Estimates, from a fitted model

Table. ML-estimated average atomic volume [Å³ per atom].
Gd₅NCl₈ | 24.5
Sr₃SiI₂ | 37.7
Gd₂Li₂B₂TeO₁₀ | 11.34
Dy6FeSi2 | 24.6
MnH8NC4F3 | 9.33
Zn₃Lu₅ | 23.5
Ni4Ti2O7(OH)2 | 9.40
TiCaO₂F₄ | 13.80
Mn₂CsAs₂HO₉ (P2₁/m, No. 11) | 14.30
RhCsLi₂F₆ | 14.00
ordered Cs₀.₅Li₀.₅YbF₄ | 14.93
BaRbH₃ | 22.8
AlSbMo₆H₃₈O₄₀ | 10.19
AgH2N | 11.26
CaZnCr₂O₈ | 13.34
Mn₂Rb₂Sr₃P₆O₂₁ | 14.11
Mg5P3O12F | 10.93
Ag₃Pr₂KTe₅ (Cmcm, No. 63) | 30.6
BaH5C5BrN6O | 12.96
CuCdBO₄ (Cmcm, No. 63) | 11.24
SmTbO₃ | 14.54
K5O5Sb | 19.19
CsNiAs3O9 | 15.43
Zr₂YGe₂ | 21.0
Cr2AgMo3O12 (P-1) | 12.66
Lu₂O₇Ru₂ | 11.58
Na2NbRh3O8 | 11.17
H₁₅N₂ClO₆ | 8.18
CuY₇I₁₂ | 36.5
Co₅S₄I₂O₁₂ | 15.59
Ca2TmAsO6 | 12.43
BaCSN0.2P0.8Cl | 24.7